Rough figures, taken from calculations and perturbed at random

Y in place of one Al atom in 2H-AlN was studied in approximate HSE06, where its transition level for +1/0 relative to the VBM equals 0.02 eV.